Machine-learning estimates, not calculations

[surrogate r2SCAN] zinc-blende GaP, interstitial N atoms carrying total charge +1: diffusion barrier = 1.43 eV
[estimated HSE06] diamond cubic silicon, vanadium interstitial defect complexed with indium at a substitutional site: binding energy for neutral defects (> 0 is attractive) = 1.54 eV
[ML-HSE06] 4H-SiC, Ge_C substitutional defect directly beside a single Sc atom replacing Si: binding energy (positive if they attract) (Ge_C(0) + Sc_Si(-1) → Ge_C–Sc_Si(-1)) = -0.27 eV
[surrogate HSE06] wurtzite ZnO, single Ba atom replacing Zn immediately neighbouring Na substituting for Zn: pair binding energy for a Fermi level at the valence band's top = 0.35 eV
[estimated HSE06] cubic CaF2, In_Ca-Nb_Ca pair (remark: shallow levels aren't counted): position of the +4/+3 level above the VBM = 2.8 eV
[estimated HSE06] 2H-WSe2, Ti on W's site next to Ti on W's site: binding energy (attraction positive) for Ti_W(-1) + Ti_W(0) → Ti_W–Ti_W(-1) = 0.19 eV
[ML-HSE06] zinc-blende InP, single Zn atom replacing In adjacent to Y at a site normally held by In: binding energy (positive if they attract) (between neutral defects) = 0.02 eV
[ML-estimated HSE06] HfO2 (Pca21), vacancy-mediated As_O (V_O partner) [-1], polar orthorhombic: migration barrier = 3.16 eV
[ML-estimated HSE06] 2H-MoS2 (P63/mmc), Ti occupying one Mo site and Re occupying one Mo site side by side: binding energy (attraction positive) for Re_Mo(+1) + Ti_Mo(-1) → Re_Mo–Ti_Mo(0) = 0.44 eV
[estimated HSE06] alpha-quartz SiO2 (P3221), complex of a F interstitial and a Na_i interstitial: binding energy (positive if they attract) (F_i(-1) + Na_i(+1) → F_i–Na_i(0)) = 1.41 eV
[ML-r2SCAN] Hf0.5Zr0.5O2 in hafnia's polar orthorhombic form, with Hf and Zr in alternate (001) planes, interstitial Fe, q = +3: migration barrier = 2.43 eV
[ML-estimated HSE06] α-Al2O3, extra, interstitial K atom next to a N_i interstitial (remark: shallow levels aren't counted): transition level above valence band (0/-2) = 7.91 eV
[surrogate HSE06] diamond, Lu_C-N_C complex: binding energy (positive if they attract) (between neutral defects) = 4.88 eV
[estimated HSE06] In0.5Ga0.5As, with In and Ga in alternate (001) planes (the real alloy is mostly random), complex of a single Li atom replacing Ga and Se on the As sublattice at nearest-neighbour separation: binding energy in the neutral charge state = 1.43 eV
[estimated HSE06] hafnon, HfSiO4, V_Hf-V_O pair: defect-pair binding energy for v_Hf(-4) + v_O(0) → v_Hf–v_O(-4) = 0.52 eV
[ML-HSE06] wurtzite GaN, As_Ga-Be_i pair (remark: shallow levels aren't counted): transition level for +2/+1 relative to the VBM = 2.88 eV